Estimated by a model fitted to DFT

{"formula": "Si(110) [Fd3̄m]/ScNiBi(110) [F4̄3m] stack", "xc": "ML-predicted r²SCAN+rVV10", "work of separation [J/m²]": 2.18}
{"formula": "MoB₂(011̄2) [R3̄m]/Ti₂InN(0001) [P6₃/mmc] stack", "xc": "ML-predicted r²SCAN+rVV10", "work of separation [J/m²]": 4.39}
{"formula": "Au(100) [Fm3̄m]/LaAlO₃(110) [Pm3̄m] stack", "xc": "ML-predicted r²SCAN+rVV10", "remark": "this method failed a lab check: work of separation", "work of separation [J/m²]": 0.89}
{"formula": "Pnnm CrB4(100) on R-3 Pd20Te7(11-20)", "xc": "ML-predicted r²SCAN+rVV10", "work of separation [J/m²]": 3.47}
{"formula": "Im-3m Mo(100) on P4/mmm TaRu(111)", "xc": "ML-predicted r²SCAN+rVV10", "work of separation [J/m²]": 5.15}
{"formula": "Bi₂Ru₂O₇(111) [Fd3̄m]/Bi₂GeTe₄(0001) [R3̄m] stack", "xc": "ML-predicted r²SCAN+rVV10", "remark": "this method failed a lab check: work of separation", "work of separation [J/m²]": 0.55}
{"formula": "Mo₂N(100) [I4₁/amd]/VB(010) [Cmcm] stack", "xc": "ML-predicted r²SCAN+rVV10", "work of separation [J/m²]": 4.83}
{"formula": "C2/c Pd5B2(100) on R-3 MgPSe3(0001)", "xc": "ML-predicted r²SCAN+rVV10", "remark": "this method failed a lab check: work of separation", "work of separation [J/m²]": 1.04}
{"formula": "HoTe(100) [Fm3̄m]/BaMg₂Sb₂(0001) [P3̄m1] stack", "xc": "ML-predicted r²SCAN+rVV10", "remark": "this method failed a lab check: work of separation", "work of separation [J/m²]": 0.74}
{"formula": "Mo(110) [Im3̄m]/Hf₂S(0001) [P6₃/mmc] stack", "xc": "ML-predicted r²SCAN+rVV10", "work of separation [J/m²]": 4.62}
{"formula": "TlI(001) [Cmcm]/Li₂Te(111) [Fm3̄m] stack", "xc": "ML-predicted r²SCAN+rVV10", "work of separation [J/m²]": 0.32}
{"formula": "AlB₂(0001) [P6/mmm]/NbN(100) [Fm3̄m] stack", "xc": "ML-predicted r²SCAN+rVV10", "work of separation [J/m²]": 2.8}
{"formula": "Pmmn Cu3Sn(001) on Fd-3m NdMg2(111)", "xc": "ML-predicted r²SCAN+rVV10", "work of separation [J/m²]": 2.15}
{"formula": "Ni₃Si(110) [Pm3̄m]/TiIr₃(110) [Pm3̄m] stack", "xc": "ML-predicted r²SCAN+rVV10", "work of separation [J/m²]": 5.45}
{"formula": "NiB(110) [Cmcm]/Ni₃Si(110) [Pm3̄m] stack", "xc": "ML-predicted r²SCAN+rVV10", "work of separation [J/m²]": 5}
{"formula": "InS(010) [Pnnm]/PbTi₃O₇(101) [P2₁/m] stack", "xc": "ML-predicted r²SCAN+rVV10", "work of separation [J/m²]": 0.86}
{"formula": "Nb₄N₅(001) [I4/m]/HfZrO₄(001) [P2₁] [ferroelectric hafnia (100)] stack", "xc": "ML-predicted r²SCAN+rVV10", "remark": "this method failed a lab check: work of separation", "work of separation [J/m²]": 2.22}
{"formula": "In(110) [I4/mmm]/Cs(100) [Im3̄m] stack", "xc": "ML-predicted r²SCAN+rVV10", "work of separation [J/m²]": 0.92}
{"formula": "Fm-3m AgBr(110) on P213 ZrOS(110)", "xc": "ML-predicted r²SCAN+rVV10", "work of separation [J/m²]": 0.94}
{"formula": "Tl(0001)–A-type sesquioxide-type La₂O₃(0001) interface", "xc": "ML-predicted r²SCAN+rVV10", "remark": "this method failed a lab check: a work of adhesion's change between two substrates", "work of separation [J/m²]": 0.46}
{"formula": "Sb(0001) [R3̄m]/NiGe(001) [Pnma] stack", "xc": "ML-predicted r²SCAN+rVV10", "work of separation [J/m²]": 1}
{"formula": "Zr₃Al₃C₅(0001) [P6₃/mmc]/NbN(101̄1) [P6̄m2] stack", "xc": "ML-predicted r²SCAN+rVV10", "work of separation [J/m²]": 2.86}
{"formula": "Fm-3m Au(110) on P-6m2 WN(0001)", "xc": "ML-predicted r²SCAN+rVV10", "work of separation [J/m²]": 3.39}
{"formula": "MoSi₂(001) [I4/mmm]/RuO₂(110) [P4₂/mnm] stack", "xc": "ML-predicted r²SCAN+rVV10", "work of separation [J/m²]": 3.59}